{"formula": "CaRh2In9", "sg": "#191", "xc": "ML-r2SCAN meta-GGA", "maximum plasma frequency [eV]": 3.62}
{"formula": "La4RuIn2", "sg": "C2/m", "xc": "ML-r2SCAN meta-GGA", "maximum plasma frequency [eV]": 3.06}
{"formula": "AgMg6Ga", "sg": "#148", "xc": "ML-r2SCAN meta-GGA", "maximum plasma frequency [eV]": 5.79}
{"formula": "SrFeSi", "sg": "P4/nmm", "xc": "ML-r2SCAN+rVV10", "maximum plasma frequency [eV]": 1.09}
{"formula": "Mg3Pt2Cu", "sg": "#65", "xc": "ML-r2SCAN meta-GGA", "maximum plasma frequency [eV]": 7.30}
{"formula": "Sc9Os6Te2", "sg": "#99", "xc": "ML-r2SCAN meta-GGA", "maximum plasma frequency [eV]": 3.55}
{"formula": "Sc5Al2NiPd2", "sg": "Pm", "xc": "ML-r2SCAN meta-GGA", "maximum plasma frequency [eV]": 3.54}
{"formula": "Sr5Ba2Bi5", "sg": "#12", "xc": "ML-r2SCAN+rVV10", "maximum plasma frequency [eV]": 1.70}
{"formula": "Fe2IrPt", "sg": "#139", "xc": "ML-r2SCAN meta-GGA", "maximum plasma frequency [eV]": 4.78}
{"formula": "IrPtGa4", "sg": "#123", "xc": "ML-r2SCAN meta-GGA", "maximum plasma frequency [eV]": 7.47}
{"formula": "BaMg2Ga2", "sg": "P4/nmm", "xc": "ML-r2SCAN meta-GGA", "maximum plasma frequency [eV]": 4.80}
{"formula": "Ru4B", "sg": "#8", "xc": "ML-r2SCAN meta-GGA", "maximum plasma frequency [eV]": 3.85}
{"formula": "V5W4Se16", "sg": "#51", "xc": "ML-r2SCAN meta-GGA", "maximum plasma frequency [eV]": 0.95}
{"formula": "Ca6Ni2Ge18Pt", "sg": "#12", "xc": "ML-r2SCAN meta-GGA", "maximum plasma frequency [eV]": 4.10}
{"formula": "Zr2MnNi3", "sg": "#194", "xc": "ML-r2SCAN meta-GGA", "maximum plasma frequency [eV]": 2.59}
{"formula": "La6Ti4Sn3Te6Se2", "sg": "#160", "xc": "ML-r2SCAN+rVV10", "maximum plasma frequency [eV]": 1.70}
{"formula": "GaInBi2", "sg": "P4/mmm", "xc": "ML-r2SCAN+rVV10", "maximum plasma frequency [eV]": 8.23}
{"formula": "Sr4Cu3Au", "sg": "#25", "xc": "ML-r2SCAN meta-GGA", "maximum plasma frequency [eV]": 4.74}
{"formula": "K5Sr2S5", "sg": "#12", "xc": "ML-r2SCAN+rVV10", "maximum plasma frequency [eV]": 1.07}
{"formula": "Sr4Mg3In2Pt3Au4", "sg": "#8", "xc": "ML-r2SCAN meta-GGA", "maximum plasma frequency [eV]": 4.41}
{"formula": "Ta5Mn2Fe3Ru2", "sg": "#115", "xc": "ML-r2SCAN meta-GGA", "maximum plasma frequency [eV]": 3.27}
{"formula": "Sr2Hf5Mn3C5", "sg": "Pc", "xc": "ML-r2SCAN meta-GGA", "maximum plasma frequency [eV]": 2.57}
{"formula": "CaY2AlO", "sg": "#123", "xc": "ML-r2SCAN meta-GGA", "maximum plasma frequency [eV]": 3.33}
{"formula": "NiSn2Nb2O6", "sg": "#8", "xc": "ML-r2SCAN+U", "maximum plasma frequency [eV]": 3.69}
{"formula": "TaCoIrPt", "sg": "#47", "xc": "ML-r2SCAN meta-GGA", "maximum plasma frequency [eV]": 3.45}
{"formula": "PtCu2Al4", "sg": "#71", "xc": "ML-r2SCAN meta-GGA", "maximum plasma frequency [eV]": 7.08}
{"formula": "Y2Zn9Al", "sg": "#123", "xc": "ML-r2SCAN meta-GGA", "maximum plasma frequency [eV]": 5.71}
{"formula": "ZrCu2Ga2", "sg": "P4/nmm", "xc": "ML-r2SCAN meta-GGA", "maximum plasma frequency [eV]": 5.31}
{"formula": "Mg14CoZn", "sg": "#187", "xc": "ML-r2SCAN meta-GGA", "maximum plasma frequency [eV]": 4.87}
{"formula": "Ni5Pd10B2", "sg": "#87", "xc": "ML-r2SCAN meta-GGA", "maximum plasma frequency [eV]": 3.31}
{"formula": "SrMn2Al9", "sg": "#191", "xc": "ML-r2SCAN meta-GGA", "maximum plasma frequency [eV]": 3.69}
{"formula": "IrBaGe", "sg": "#129", "xc": "ML-r2SCAN meta-GGA", "maximum plasma frequency [eV]": 2.91}